Surrogate-model predictions

HfSi<sub>2</sub> (021)/MgS (100) interface
functional: ML-predicted r2SCAN+rVV10
remark: this method failed a lab check: work of separation
interfacial work of separation: 0.4 J m-2

AgInO<sub>2</sub> (01-12)/MgGeP<sub>2</sub> (110) interface
functional: ML-predicted r2SCAN+rVV10
interfacial work of separation: 1.34 J m-2

WB<sub>2</sub> (0001)/HfH<sub>2</sub> (101) interface
functional: ML-predicted r2SCAN+rVV10
interfacial work of separation: 3.86 J m-2

I-42d CuInS2(110) on Fd-3m Si(100)
functional: ML-predicted r2SCAN+rVV10
interfacial work of separation: 1.68 J m-2

4H SiC(0001)B on R-3m RbDyO2(0001)
functional: ML-predicted r2SCAN+rVV10
interfacial work of separation: 0.75 J m-2

P-3m1 TiS2(0001) on P-3m1 MgBe2N2(0001)
functional: ML-predicted r2SCAN+rVV10
interfacial work of separation: 0.53 J m-2

R-3m Ba2NF(10-14) on Pm-3m SrTiO3(110)
functional: ML-predicted r2SCAN+rVV10
interfacial work of separation: 1.1 J m-2

Pm-3m LaZn(100) on Fm-3m Cu(110)
functional: ML-predicted r2SCAN+rVV10
interfacial work of separation: 3.21 J m-2

Ir (111)/CaMoO<sub>4</sub> (001) stack
functional: ML-predicted r2SCAN+rVV10
remark: this method failed a lab check: a work of adhesion's change between two substrates
interfacial work of separation: 0.85 J m-2

Fd-3m C(111) on I-42d CuPN2(100)
functional: ML-predicted r2SCAN+rVV10
interfacial work of separation: 3.85 J m-2

TiSi<sub>2</sub> (001) [Fddd]/BaPbO<sub>3</sub> (001) interface
functional: ML-predicted r2SCAN+rVV10
remark: this method failed a lab check: work of separation
interfacial work of separation: 3.71 J m-2

VB (111)/β-W (100) interface
functional: ML-predicted r2SCAN+rVV10
interfacial work of separation: 5.73 J m-2

CuBS<sub>2</sub> (110)/Au<sub>2</sub>O<sub>3</sub> (110) interface
functional: ML-predicted r2SCAN+rVV10
interfacial work of separation: 2.15 J m-2

Pd<sub>4</sub>S (001)/Nb<sub>5</sub>Ge<sub>3</sub> (211) interface
functional: ML-predicted r2SCAN+rVV10
interfacial work of separation: 4.42 J m-2

Zr<sub>3</sub>AlN (021)/Zr<sub>9</sub>S<sub>2</sub> (101) interface
functional: ML-predicted r2SCAN+rVV10
interfacial work of separation: 3.84 J m-2

K<sub>2</sub>HgO<sub>2</sub> (110)/CsICl<sub>2</sub> (10-11) interface
functional: ML-predicted r2SCAN+rVV10
interfacial work of separation: 0.3 J m-2

Sr (111)/ε-TaN-type TaN (11−20) stack
functional: ML-predicted r2SCAN+rVV10
remark: this method has passed no lab check, and failed one on pairs that react
interfacial work of separation: 1.94 J m-2

Pm-3m ScPt3(110) on Pm-3m NbIr3(100)
functional: ML-predicted r2SCAN+rVV10
interfacial work of separation: 5.09 J m-2

I41/amd TbPO4(100) on I41/amd HfSiO4(100)
functional: ML-predicted r2SCAN+rVV10
interfacial work of separation: 2.15 J m-2

Fm-3m PaAs(100) on Fm-3m PrH2(111)
functional: ML-predicted r2SCAN+rVV10
interfacial work of separation: 1.38 J m-2

VN (100)/RhSi (100) interface
functional: ML-predicted r2SCAN+rVV10
interfacial work of separation: 1.75 J m-2

Fdd2 PdF4(010) on P63/mmc WS2(0001)
functional: ML-predicted r2SCAN+rVV10
interfacial work of separation: 0.79 J m-2

Ca (110)/Sn (100) interface
functional: ML-predicted r2SCAN+rVV10
interfacial work of separation: 1.9 J m-2

LaCd (111)/hexagonal NbN (10-10) interface
functional: ML-predicted r2SCAN+rVV10
interfacial work of separation: 2.13 J m-2

TmTl (111)/V<sub>3</sub>S (101) interface
functional: ML-predicted r2SCAN+rVV10
interfacial work of separation: 2.63 J m-2

Pd (111)/NaTaO<sub>3</sub> (120) stack
functional: ML-predicted r2SCAN+rVV10
remark: this method failed a lab check: a work of adhesion's change between two substrates
interfacial work of separation: 0.83 J m-2

Hf<sub>2</sub>Si (211)/RbNdS<sub>2</sub> (0001) interface
functional: ML-predicted r2SCAN+rVV10
remark: this method failed a lab check: work of separation
interfacial work of separation: 0.32 J m-2

Pt<sub>6</sub>Si<sub>5</sub> (001)/BaGeF<sub>6</sub> (11-20) interface
functional: ML-predicted r2SCAN+rVV10
remark: this method failed a lab check: work of separation
interfacial work of separation: 0.39 J m-2

TiSi<sub>2</sub> (001) [Fddd]/InSe (0001) [P-6m2] interface
functional: ML-predicted r2SCAN+rVV10
remark: this method failed a lab check: work of separation
interfacial work of separation: 0.54 J m-2

TiW (110) [bcc (110)]/HfIr<sub>3</sub> (110) interface
functional: ML-predicted r2SCAN+rVV10
interfacial work of separation: 5.95 J m-2

NbRh<sub>3</sub> (110)/CuGaS<sub>2</sub> (110) interface
functional: ML-predicted r2SCAN+rVV10
remark: this method failed a lab check: work of separation
interfacial work of separation: 2.98 J m-2

Pm-3m FeNi3(110) on Fm-3m Ca(110)
functional: ML-predicted r2SCAN+rVV10
interfacial work of separation: 2.78 J m-2